Estimated by a model fitted to DFT

[ML-estimated HSE06] m-HfO2, In_Hf-N_i pair: binding energy of the pair in charge state +3 = 0.9 eV